Calculated results with some random noise added

corundum (Al2O3), calcium replacing an aluminum atom beside calcium replacing an aluminum atom
functional: approximate HSE06
binding energy evaluated at the conduction band's bottom: -0.12 eV

4H-SiC, 1NN complex of O at a site normally held by C with the C_Si substitutional defect
functional: approximate HSE06
binding energy (positive if they attract) (Fermi level at mid-gap): 1.37 eV

SiGe, ordered as zinc blende (the real alloy is random), Ga_Si substitution paired with interstitial H
functional: approximate HSE06
(0/-2) level measured from the valence band maximum: 1.26 eV

monoclinic HfO2 (P21/c), 1NN complex of substitutional Ba on the Hf site with one Ba atom in place of a host Hf atom
functional: approximate HSE06
remark: Ba_Hf–Ba_Hf(-2) has rearranged away from the named sites; the host may rearrange around Ba_Hf(0)
binding energy (positive if they attract) (Ba_Hf(-2) + Ba_Hf(0) → Ba_Hf–Ba_Hf(-2)): 1.56 eV

beta-Ga2O3, Zn_Ga-V_Ga pair
functional: approximate HSE06
remark: Zn_Ga–v_Ga(+2) can rearrange into a lower defect; the host may rearrange around Zn_Ga–v_Ga(+2); Zn_Ga–v_Ga can rearrange into a lower defect; v_Ga(+2) can rearrange into a lower defect; the host may rearrange around v_Ga(+2); v_Ga can rearrange into a lower defect
binding energy for E_F pinned at the host's own trapped hole's level: 0.63 eV

HfZrO4 (Pc), one F atom in place of a host O atom and the Si-on-Hf substitution side by side, an ordered alloy
functional: approximate HSE06
neutral binding energy: 0.85 eV

InGaZnO4 (P2/m), nearest-neighbor pair of a F_i interstitial and substitutional aluminum on the gallium sublattice, an ordered alloy
functional: approximate HSE06
remark: Al_Ga–F_i(+1) can rearrange into a lower defect; Al_Ga–F_i can rearrange into a lower defect; F_i(+1) can rearrange into a lower defect; F_i can rearrange into a lower defect
fixed-charge binding energy (q = +1): 0.47 eV

HfSiO4 (I41/amd), nearest-neighbor pair of an oxygen vacancy and substitutional lanthanum on the hafnium sublattice
functional: approximate HSE06
binding energy of the complex formed via La_Hf(-1) + v_O(+2) → La_Hf–v_O(+1): 1.53 eV

β-Si3N4, V_N vacancy beside P substituting for Si
functional: approximate HSE06
remark: P_Si–v_N can rearrange into a lower defect
binding energy at E_F = mid-gap: 2.36 eV

Au (Fm-3m), Mg_Au–V_Au pair, fcc
functional: approximate r2SCAN
kinetic barrier to long-range diffusion (in all three dimensions): 0.02 eV

tetragonal SrTiO3, F_O-H_i pair
functional: approximate HSE06
remark: sensitive to the host's soft mode; the perfect host can distort, which the reference lacks
binding energy (positive if they attract) (between neutral defects): 0.15 eV

bulk 2H-WSe2, Cl on Se's site next to a vacancy of Se
functional: approximate HSE06
binding energy of the complex formed via Cl_Se(+1) + v_Se(-1) → Cl_Se–v_Se(0): 0.63 eV